Learned estimates of DFT results for real and hypothetical materials (not first-principles results).

| compound | symmetry | case | method | remark | result |
|---|---|---|---|---|---|
| Al2CS | I-42d | Cu on Al's site | an ML model of the study of a defect (r²SCAN, against HSE06's band edges) | further charges may be stable | defect formation energy (DFE) with EF at the center of the band gap, under defect-favoring growth conditions 3.48 eV |
| YZn₃–4H-SiC(0001) interface | - | - | ML-r²SCAN with HSE06 band edges | this method failed a lab check | n-type Schottky barrier height 1.25 eV |
| K₀.₅Ag₀.₅NbO₃/SrSn₀.₇₅Ti₀.₂₅O₃ interface on a (001) SrTiO₃ substrate | - | - | an ML model of a dielectric-dependent hybrid + SOC | this method failed a lab check | conduction band offset ΔEc (positive if lower in K₀.₅Ag₀.₅NbO₃) 1.95 eV |
| triclinic GaZn₃CuS₅ | P1 | (0 1 0) surface plane | ML-r2SCAN meta-GGA | - | surface energy 0.50 J/m² |
| monoclinic Sn₂Th₃N₂ | C2/m | (0 0 1) surface plane | ML-r2SCAN meta-GGA | - | surface energy 0.85 J/m² |
| orthorhombic Sn₂SiSe₆ | Ibam | - | ML-r²SCAN and r²SCAN+rVV10 | - | ε∞ 6.27 |
| cubic Al₇Cu₁₆Tm₆ | Fm3̄m | - | ML-r²SCAN, quasi-harmonic to first order | - | mean linear thermal expansion coefficient at 300 K from r2SCAN 13.0 10⁻⁶/K |
| orthorhombic Cu₂GeSe₃ | Pnma | (1 1 4) surface plane | ML-r2SCAN meta-GGA | - | ionisation energy 5.09 eV |
| hexagonal NbIrLa | P6̄2m | - | ML-r2SCAN meta-GGA | - | bare plasma frequency ωpl 3.11 eV |
| Sr2CdO2I2 | C2/m | - | ML-HSEsol | - | ε(0) 10.7 |
| TiSb2 on ZnS(110) | - | - | ML-r2SCAN meta-GGA | - | areal energy density of the interface 0.67 J/m² |
| cubic Co₂V₅Si | Pn3̄m | - | ML-r2SCAN meta-GGA | - | compression modulus 210 GPa |
| rhombohedral La₂Mg₁₇Si₂SnRh | R3m | neutral vacant Rh site, Rh-rich | ML-r2SCAN meta-GGA | - | formation enthalpy 2.62 eV |
| tetragonal NbAs(001)/monoclinic ZnAs₂(100) | - | - | ML-r²SCAN+rVV10 with HSE06 band edges | this method failed a lab check | n-type Schottky barrier height 0.57 eV |
| amorphous In88Sn7Ga5 oxide | - | - | ML-r2SCAN meta-GGA | a learned potential made the glass | dielectric constant κ (static) 15.9 |
| hexagonal AlCa₆Ge₂ | P6̄2m | (0001) surface plane | ML-r2SCAN meta-GGA | - | WF 2.69 eV |